Estimates, from a fitted model

For each compound: ML-estimated band gap energy [eV]; ML-estimated highest phonon frequency [cm⁻¹]; ML-estimated volume per atom [Å³]; ML-estimated total thermal conductivity [W/(cm K)]; ML-estimated bulk modulus B [GPa]
Ga1.2Al0.8Te2O | 1.9 745 26 0.0168 27.9
ZnHf2S5 | 2.0 390 21 0.0219 76
Ti0.77Sn0.23O2 | 3.2 827 10.7 0.064 206
Rh2Se9F6 | 1.6 435 20 0.0164 24.7
Cu7GeS5Cl | 1.8 395 17.1 0.0089 74
CsZn4Ga5S12 | 3.4 413 22 0.0196 41.5
Zn1.8Mn0.2TiO4 | 3.0 738 11.0 0.0268 165
FeBiS0.24Se2.76O9 | 2.5 920 14.4 0.0169 47.5
Hg0.2Mg0.8Te | 1.8 282 33 0.0142 37.7
Ge2.1Si0.9Bi3O10.5 | 3.8 992 14.2 0.0149 75
Zn0.86Hg0.14Se | 1.7 235 23 0.0204 62
Cu2GeSe0.8S2.2 | 1.5 388 19.3 0.0154 75
Na0.97Cs0.03YbSe2 | 1.9 182 25 0.0172 46.7
Nb2O3 (space group P2_1/m, monoclinic) | 0.38 729 12.0 0.055 182
Cs2PbSe3 | 1.3 215 40 0.0055 14.0
MnV3GaCuO11 | 1.8 944 13.1 0.0235 99